Ga₈TeSe₇S₄ (Imm2); ML-HSE; estimated E_gap: 2.2 eV